Task: estimate the ML-r2SCAN result for Fe3PtSe8 (P2/m).
Answer: ħω_p,min 1.36 eV

Q: What does ML-r2SCAN give for intermetallic LaTa2W (R-3m)?
A: The ħω_p,min is 3.15 eV.

Q: What does ML-r²SCAN+rVV10 give for La4SnSeS2 (P2/m)?
A: The ħω_p,min is 2.88 eV.

Task: estimate the ML-r2SCAN result for intermetallic La2Rh4PtAl3 (P4/nmm).
Answer: ħω_p,min 2.47 eV

Task: estimate the ML-r2SCAN result for Y2Ir12Ge7 (P-6).
Answer: ħω_p,min 1.23 eV

Q: What does ML-r2SCAN give for intermetallic La3PtGa5 (P-62m)?
A: The ħω_p,min is 2.25 eV.

Q: What does ML-r2SCAN give for intermetallic Cu3Pd4 (R-3)?
A: The ħω_p,min is 4.19 eV.

Task: estimate the ML-r2SCAN result for La2Ag2Ru3 (C2/m).
Answer: ħω_p,min 1.91 eV